ML-r2SCAN+U gives Ba8Fe7GaSi4O28 (P1) a bulk modulus B0 of 82 GPa. ML-BEEF-vdW, on RPBE's structures gives the (20-1) facet of Hf-Ni-Zn compound Hf2NiZn3 (Cm, no. 8) a BEEF-vdW hydrogen adsorption energy E_ads of -0.59 eV. ML-r2SCAN+rVV10 gives RbNa2P (rubidium sodium phosphide) (Pmmn, no. 59) a predicted VBM–CBM gap of 0.66 eV. ML-GW (G0W0 from r2SCAN) predicts that CuPaSn2S5 (copper protactinium tin sulfide) (Cmc21, no. 36) has a predicted VBM–CBM gap of 1.39 eV.